| formula | space group | method | shear modulus [GPa] |
|---|---|---|---|
| Cd1 Cr1 Ir8 Nb1 Zn1 | P2/m | ML-r2SCAN | 137 |